Surrogate-model predictions

We ran surrogate HSE06 on In on Hf's site next to Nb on Hf's site in monoclinic HfO2 (P21/c) and found that its E_bind (Fermi level at the host's own trapped hole's level, > 0 is attractive) is -0.12 eV. When Mg on C's site next to Si on C's site in 4H-SiC (P63mc) is calculated with ML-HSE06, the E_bind (neutral pair from neutral constituents, > 0 is attractive) is 0.89 eV. We ran surrogate HSE06 on the phosphorus-lithium pair (P_{O}–Li_{i}) in θ-aluminum oxide and found that its E_bind (P_{O}[+1] + Li_{i}[+1] -> (P_{O}-Li_{i})[+2], > 0 is attractive) is -0.24 eV. When Ta on Al's site next to interstitial Cl in wurtzite AlN (P63mc) is calculated with ML-estimated HSE06, the E_bind (Ta_{Al}[0] + Cl_{i}[-1] -> (Ta_{Al}-Cl_{i})[-1], > 0 is attractive) is 1.2 eV. We ran ML-predicted HSE06 on interstitial H next to interstitial Li in wurtzite GaN (P63mc) and found that its E_bind (neutral pair from neutral constituents, > 0 is attractive) is 1.75 eV. When the calcium-zinc pair (Ca_{Si}–Zn_{Si}) in silicon is calculated with ML-predicted HSE06, the E_bind (Ca_{Si}[0] + Zn_{Si}[0] -> (Ca_{Si}-Zn_{Si})[0], > 0 is attractive) is 2.1 eV. When Sb on Si's site next to interstitial F in zinc-blende SiGe (F-43m) (an ordered alloy) is calculated with ML-predicted HSE06, the E_bind (EF at the CBM, > 0 is attractive) is 0.41 eV. When the phosphorus-strontium pair (P_{Si}–Sr_{Si}) in low quartz (silicon dioxide) is calculated with ML-predicted HSE06, the E_bind (P_{Si}[-1] + Sr_{Si}[-2] -> (P_{Si}-Sr_{Si})[-3], > 0 is attractive) is -0.08 eV. We ran ML-HSE06 on the phosphorus-strontium pair (P_{O}–Sr_{Ga}) in monoclinic gallium(III) oxide and found that its E_bind (P_{O}[+5] + Sr_{Ga}[-1] -> (P_{O}-Sr_{Ga})[+4], > 0 is attractive) is 2.61 eV. When As on Zn's site next to S on O's site in InGaZnO4 (P2/m) (an ordered alloy) is calculated with ML-predicted HSE06, the E_bind (EF at the VBM, > 0 is attractive) is -2.51 eV.